Surrogate-model predictions for real and hypothetical materials:

We ran ML-r2SCAN+rVV10 with HSE06 band edges on trigonal BaSb$_2$O$_6$(10-11) with a cubic Ag(110) overlayer (remark: this method failed a lab check) and found that its electron barrier is 1.19 eV.
We ran ML-r2SCAN with HSE06's shift on amorphous Si54K25Na21 oxide (remark: a learned potential made the glass; this method failed a lab check) and found that its predicted Tauc gap is 5.42 eV.